Crystal  Symmetry  Case  Theory  Remark  Result
amorphous In10Se50As40  -  -  ML-r2SCAN with HSE06's shift  a learned potential made the glass; this method failed a lab check  estimated Tauc gap 1.36 eV
PuTl5Pb2S8  C2/c  -  ML-r2SCAN+rVV10  -  mean electron effective mass 8.0 m_e
film of cubic YB6 (110) on cubic BaSnO3 (100)  -  -  ML-r2SCAN+rVV10  this method failed a lab check  work of separation 2.64 J/m²
Cu3CoSe4  I-42m  (102) face  ML-r²SCAN  -  work function 5.69 eV
LuSi in contact with β-Ga2O3 (-201)  -  -  ML-r²SCAN  -  interface energy -4.86 J/m²
Ni4Ag4Au5  I4/m  -  ML-r²SCAN  -  estimated band gap 0.00 eV
melt-quenched amorphous Si0.49Al0.42B0.09Ox  -  -  ML-r2SCAN with HSE06's shift  a learned potential made the glass; this method failed a lab check  estimated Tauc gap 6.51 eV
LiMg4Hg2Ga  I4/mcm  (321) face  ML-r²SCAN  -  work function 3.73 eV
MgGa4As4Te  R3m  gallium antisite on the magnesium site (GaMg)  ML-HSE  further charges may be stable  transition level above valence band (+1/0) 1.08 eV
Tl2CeScSe4  P2/m  -  ML-HSE  -  estimated band gap 1.89 eV
In0.25Ga0.75As0.125P0.875/InGaP (68.75% In) heterojunction, strained to In0.5Ga0.5P (001)  -  -  ML-HSE06 + SOC  this method failed a lab check  electron barrier from the first layer into the second -0.25 eV
crystalline MoMgC2 on amorphous ZrO2  -  -  ML-r²SCAN  a learned potential made the glass  unrelaxed work of separation 2.91 J/m²
film of rock-salt KH (100) on hexagonal CuAlO2 (10-10)  -  -  ML-r2SCAN+rVV10  this method failed a lab check  work of separation 0.46 J/m²
AsPSe3  R-3m  V_Se migration, ion charge: -2, path: the easiest  ML-HSE06 on a learned potential's paths  -  migration barrier 0.77 eV
h-BN monolayer on a Fe (110) electrode  -  -  ML-r2SCAN+rVV10  -  unrelaxed work of separation 1.15 J/m²
C8H9BO5  P-1  -  ML-HSE06+D3  -  estimated band gap 4.30 eV
melt-quenched amorphous Nb0.48Te0.27Sn0.25  -  -  ML-r2SCAN+rVV10  a learned potential made the glass  formation energy -0.06 eV/atom
KCo(SO4)2  P-1  -  ML-r2SCAN+U  -  bulk modulus 33.5 GPa
TiRh3 in contact with Si (111)  -  -  ML-r²SCAN  -  interface energy -1.24 J/m²
V6AuGa  Pm-3  -  ML-r²SCAN  -  bulk modulus 139 GPa
PdCd2  Fd-3m  -  ML-GGA-PBEsol  -  shear modulus 33.0 GPa
Zr2AlC  P63/mmc  -  ML-GGA-PBEsol  -  phonon-limited resistivity at 300 K 18.1 μΩ cm
film of hexagonal WC (10-11) on hexagonal GaS (0001)  -  -  ML-r2SCAN+rVV10  this method failed a lab check  work of separation 1.11 J/m²
SrIn2N2  P63/mmc  -  ML-r²SCAN  -  estimated band gap 0.64 eV